* KCl2(101) surface in I4_1/a, tetragonal, from the bulk band edges: ML-HSE06 hybrid DFT ionization energy 7.34 eV
* InGeSe in R-3m: ML-HSE06 with spin-orbit coupling estimated band gap 0.56 eV
* Sr4GeSe2 in I-42d: ML-r2SCAN meta-GGA shear modulus 21.9 GPa
* Cu2MoO4(001) surface in C2/c, monoclinic: ML-r2SCAN meta-GGA ionization energy 5.62 eV
* La2Ge5Zn in I4mm: ML-r2SCAN meta-GGA plasma frequency 3.96 eV
* ScMn10Ga3Si3S2 in Cmmm, orthorhombic: ML-r2SCAN meta-GGA plasma frequency 2.03 eV
* K7RbFe4F16 in R-3m, at 300 K: ML-r2SCAN+U isotopically pure lattice thermal conductivity 0.96 W/(m K)
* AgHg3SbO6 in R-3c, Sb vacancy, in the growth that favours it most: ML-r2SCAN with HSE06 band edges (remark: further charges may be stable) formation energy with Fermi level in mid gap 6.28 eV
* rutile-type ZnF2(110)–Mo(110) interface: ML-r2SCAN+rVV10 with HSE06 band edges electron barrier 1.56 eV
* amorphous Bi82Zn18 oxynitride with 62% N: ML-r2SCAN+rVV10 (remark: a learned potential made the glass) density 7.63 g/cm³
* Th3Ni3Sn4 in I-43d, cubic: ML-r2SCAN meta-GGA formation energy -0.63 eV/atom
* Re(0001) on CoSi2(110) (fluorite structure): ML-r2SCAN+rVV10 (remark: this method failed a lab check) work of separation 4.66 J/m²